Approximate values from a learned model for real and hypothetical materials (not simulated directly):

formula & space group & case & theory & remark & result \\
\hline
amorphous Si0.6Al0.4O1.22N0.39 & - & - & ML-DFT (r2SCAN) & a learned potential made the glass & predicted bandgap energy with band tails included 3.74 eV \\
amorphous Si59Sr20Hf17B4 oxide & - & - & ML-DFT (r2SCAN) & a learned potential made the glass & static dielectric constant ε_0 7.6 \\
Hf4NiZn3 & Cmce & - & ML-DFT (r2SCAN) & - & bare plasma frequency ω_pl 2.50 eV \\
Cs3Tl2Cl7 & #46 & - & ML-r2SCAN+rVV10 & - & shear modulus G 7.3 GPa \\
K2MgZnSi2O7 & P2/m & - & ML-DFT (r2SCAN) & without LO-TO splitting & highest phonon wavenumber at q = 0 (without LO–TO splitting) 1051 cm⁻¹ \\
Ba3In4Ir8Se24 & #12 & H in an interstitial position, growth conditions giving the lowest defect formation energy & ML-r2SCAN+rVV10 with HSE06 band edges & further charges may be stable & defect formation energy with E_F halfway between the VBM and CBM 1.14 eV \\
NaInGeSe4 & #4 & - & ML-DFT (r2SCAN) & - & predicted bandgap 2.05 eV \\
Ba6Ge2S5O5 & #42 & - & ML-DFT (r2SCAN) & - & static dielectric constant ε_0 15.0 \\
Y4Hf3O12 & #2 & Mo-for-Hf substitution & ML-r2SCAN with HSE06 band edges & further charges may be stable & (0/-1) CTL above the VBM 4.35 eV \\
amorphous La2O3-SrO-SiO2 (29.8 mol% SiO2 and 28.4 mol% SrO, balance La2O3) & - & - & ML-DFT (r2SCAN) & a learned potential made the glass & predicted bandgap energy with band tails included 3.98 eV \\
Hf2NiSi3 & #69 & - & ML-DFT (r2SCAN) & - & formation energy -0.73 eV/atom \\
Lu4HfO8 & #36 & (110) surface & ML-RPBE & - & ΔE_OH* (RPBE) 1.23 eV \\
amorphous Ge45Si39Ag16 & - & - & ML-r2SCAN with HSE06's shift & a learned potential made the glass; this method failed a lab check & predicted Tauc-plot optical bandgap 0.56 eV \\
AgCl (110) covered by Ta3Al2C (110), fit 4 & - & - & ML-r2SCAN+rVV10 with HSE06 band edges & this method failed a lab check & electron barrier height 0.56 eV \\
RuAl2 (001)/TbHg (110) & - & - & ML-r2SCAN+rVV10 & this method failed a lab check & interfacial work of separation 2.73 J/m² \\
V3B2 on α-Ga2O3(11-20) & - & - & ML-r2SCAN with HSE06 band edges & this method failed a lab check & electron barrier height 0.27 eV \\